| crystal | space group | case | functional | remark | result |
|---|---|---|---|---|---|
| rhodium (111) deposited on fluorite-type strontium fluoride (111) | - | - | ML-r²SCAN+rVV10 | this method failed a lab check | work of separation 0.58 J/m² |
| Fr2Np4I5Br5 | C2, no. 5 | - | ML-HSE06 | - | electronic permittivity 4.40 |
| Pbam Ti9Se2(010) on F-43m BN(110) | - | - | ML-r²SCAN+rVV10 | this method failed a lab check | work of separation 1.95 J/m² |
| GeMoO4 | Pna21 | - | ML-r²SCANh | - | electronic permittivity 6.53 |
| amorphous Si23.1Al9.2La4.4O57N6.3 | - | - | ML-r2SCAN | a learned potential made the glass | formation energy -2.85 eV/atom |
| Sr5V3O13 | P-3, no. 147 | (0001) facet | ML-r²SCAN+U+rVV10 | - | ionization potential 5.01 eV |
| Tl2Cu3AgTe6 | P6/mmm, no. 191 | - | ML-PBEsol | - | resistivity at 300 K 70 μΩ cm |
| amorphous Te-La-Ta-Sc-O (cation ratio Te:La:Ta:Sc = 58:22:12:8) | - | - | ML-r²SCAN+rVV10 | a learned potential made the glass | density 5.82 g/cm³ |
| amorphous Si-N-Co-H (31 at.% N, 18 at.% Co and 7 at.% H, balance Si, 2.764 g/cm3) | - | - | ML-r²SCAN+rVV10 | a learned potential made the glass | Young's modulus 205 GPa |
| Sr2NiIrO6 | C2/m, no. 12 | - | ML-r²SCAN+U | - | mean electron effective mass 3.2 electron masses |
| Na3KTc2O6 | C2/m, no. 12 | - | ML-r2SCAN | - | estimated band gap 2.06 eV |
| Mg4GeC3O12 | F-43m, no. 216 | - | ML-HSE06 | - | formation energy -2.02 eV per atom |
| BaS3 (barium trisulfide) | Aea2, no. 41 | S vacancy | ML-r²SCAN+rVV10 with HSE06 band edges | further charges may be stable | transition level above valence band (0/-1) 1.64 eV |
| iron diphosphide (010) on a lead selenide (100) substrate | - | - | ML-r²SCAN+rVV10 | this method failed a lab check | work of separation 0.70 J/m² |
| Ba7Rh6NiTe12 | R-3 | - | ML-r2SCAN | - | estimated band gap 0.05 eV |
| Mo2Ru5AlGa2 | P4/mbm, no. 127 | - | ML-r2SCAN | - | estimated band gap 0.00 eV |
| Pr3Mo2N6 | I4/mmm, no. 139 | - | ML-r2SCAN | - | shear modulus 91 GPa |
| amorphous Si60Al40 oxynitride with 39% N | - | - | ML-r2SCAN | a learned potential made the glass | estimated gap with tail states 3.53 eV |
| P63/mmc Hf(10-10) on F-43m InP(100) | - | - | ML-r²SCAN+rVV10 | this method failed a lab check | work of separation 3.52 J/m² |
| TiZr3N4 | R-3m, no. 166 | (01-15) facet | ML-RPBE | - | adsorption energy of O by RPBE -1.45 eV |
| CaAg4Ge12 | Im-3, no. 204 | - | ML-PBEsol | - | shear modulus 23.7 GPa |
| GdFe2Al10 | Cmcm | - | ML-r2SCAN | - | bulk modulus 107 GPa |
| KSr7Bi3Te3 | R3, no. 146 | neutral Te vacancy, Te-rich chemical potentials | ML-r²SCAN+rVV10 | - | formation energy 4.62 eV |
| amorphous La-Ta-O (cation ratio La:Ta = 95:5) | - | - | ML-r2SCAN | a learned potential made the glass | static dielectric constant 26.8 |